Q: What does ML-r²SCAN+rVV10 with HSE06 band edges give for Pb(001) on CaF2(111) (fluorite structure)?
A: The Schottky barrier to the conduction band is 3.69 eV.

Task: estimate the ML-r²SCAN+rVV10 result for Pd(111) on NiSi2(110) (fluorite structure) (remark: this method failed a lab check).
Answer: work of separation W_sep 4.11 J/m²

Task: estimate the ML-r2SCAN result for monoclinic Pt7As16 (platinum arsenide) (C2/m).
Answer: E_form -0.52 eV per atom

Task: estimate the ML-r2SCAN result for rhombohedral Ti2FeRuSb2 (titanium iron ruthenium antimonide) (R3m).
Answer: bulk modulus K 145 GPa